Values estimated by a neural network for possibly hypothetical materials:

Compound, Symmetry, Case, Functional, Remark, Result
LiCaAs, P-62m, "N on As's site, in the growth that favours it most", ML-r2SCAN with HSE06 band edges, further charges may be stable, charge-state 0 formation energy (E_F at the VB maximum) 1.5 eV
Mg8GeBi2, "C2/m, monoclinic", -, ML-DFT (r2SCAN), -, stiffness matrix element C11 65 GPa
K6InF12, R-3, -, ML-DFT (r2SCAN), -, stiffness matrix element C12 21 GPa
BiInGe2S6, "P2_1/c, monoclinic", -, ML-r2SCAN shifted to the HSE06 gap + SOC, -, zero-frequency electronic refractive index 2.9